Estimates, from a fitted model

# ML-estimated forbidden gap [eV]; ML-estimated Young's modulus [gigapascals]; ML-estimated highest phonon frequency [cm⁻¹]; ML-estimated melting point [K]; ML-estimated formation enthalpy [eV/atom]
YCu0.95Pd0.05OSe: 2.4, 100, 518, 1700, -2.18
Na3V3B2O12: 2.8, 70, 1238, 1000, -2.45
LiMn0.8Pt0.2RhO4: 1.3, 140, 653, 1500, -1.58
Ca0.97Sr0.03Zn2Sb2 [P-3m1]: 0.26, 48, 199, 1200, -0.54
Bi4Se2O11: 3.2, 78, 857, 1100, -1.14
Sc0.05In0.95N: 1.3, 140, 613, 1700, -0.18
RbI3: 1.7, 10, 166, 520, -0.86
Zn0.15Pb0.85SeO3: 3.9, 48, 783, 940, -1.16